{"formula": "O₅Pb₂Ti", "sg": "Pnma", "xc": "ML-DD-r²SCANH with spin-orbit coupling", "predicted band gap E_g [eV]": 2.22}
{"formula": "Ge24NbTa7S48", "sg": "P1", "xc": "ML-HSE06", "predicted band gap E_g [eV]": 0.94}